Machine-learning estimates, not calculations

* SnO2 (space group P4_2/mnm), diffusion of interstitial vanadium, rutile, doubly positive: ML-predicted HSE migration barrier 0.95 eV
* MgO (space group Fm-3m), Cl migration by the vacancy mechanism, rock-salt, on O's site, paired with a vacancy of O, charge +1: surrogate r²SCAN migration barrier 4.81 eV
* ZnSe, diffusion of interstitial Au, singly negative: ML-predicted HSE migration barrier 0.78 eV
* BeO (space group P6_3mc), diffusion of interstitial Ge, wurtzite, net charge 0: surrogate r²SCAN migration barrier 1.1 eV
* Sc2O3 (space group Ia-3), diffusion of interstitial Sb, bixbyite, singly positive: ML-predicted r²SCAN migration barrier 1.22 eV
* WS2 (space group P6_3/mmc), diffusion of interstitial Ga, bulk 2H, triply positive: surrogate r²SCAN migration barrier 1.15 eV
* ZrO2 (space group P2_1/c), diffusion of interstitial Cl, monoclinic, triply positive: ML-r²SCAN migration barrier 2.08 eV
* TaN (space group P-6m2), N-vacancy-assisted migration of N-site In, WC-type: ML-r²SCAN migration barrier 5.31 eV
* Al2O3 (space group C2/m), diffusion of interstitial Ba, θ-phase, doubly positive: estimated r²SCAN migration barrier 1.29 eV
* ZnTe (space group F-43m), Ru migration by the interstitial mechanism, zinc-blende, charge +1: ML-predicted HSE migration barrier 0.55 eV
* SiC (space group F-43m), diffusion of interstitial As, 3C, net charge 0: estimated HSE migration barrier 1.74 eV
* TiO2 (space group I41/amd), Si migration by the interstitial mechanism, anatase, charge +2: estimated r²SCAN migration barrier 1.28 eV
* GaP (space group F-43m), Ge migration by the interstitial mechanism, zinc-blende, charge 0: surrogate HSE migration barrier 0.8 eV
* HfO2 (space group Pca2_1), O-vacancy-assisted migration of O-site C, polar orthorhombic, doubly positive: ML-predicted r²SCAN migration barrier 1.47 eV
* ZrN (space group Fm-3m), N-vacancy-assisted migration of N-site Nb, rock-salt: ML-estimated r²SCAN migration barrier 4.27 eV
* ZnO, diffusion of interstitial N, triply negative: ML-estimated HSE migration barrier 1.61 eV
* InP, diffusion of interstitial Mo, singly positive: estimated r²SCAN migration barrier 1.08 eV
* Si3N4 (space group P6_3/m), N-vacancy-assisted migration of N-site Te, β-phase, doubly positive: ML-r²SCAN migration barrier 5.13 eV
* ZrHfO4 (space group Pc), diffusion of interstitial Fe, ordered ferroelectric, triply positive: ML-HSE migration barrier 2.57 eV
* In2O3 (space group Ia-3), Cr migration by the interstitial mechanism, bixbyite, charge +2: ML-predicted r²SCAN migration barrier 1.1 eV
* BN (space group P6_3/mmc), diffusion of interstitial Nb, hexagonal, singly positive: ML-predicted r²SCAN migration barrier 0.34 eV
* GaInAs2 (space group P-4m2), diffusion of interstitial Ru, ordered zinc-blende, net charge 0: estimated HSE migration barrier 0.75 eV
* Cu2O (space group Pn-3m), diffusion of interstitial As, cuprite, net charge +5: ML-estimated r²SCAN migration barrier 1.34 eV
* AlAs (space group F-43m), Cl migration by the vacancy mechanism, zinc-blende, on As's site, paired with a vacancy of As, charge +3: estimated r²SCAN migration barrier 2.39 eV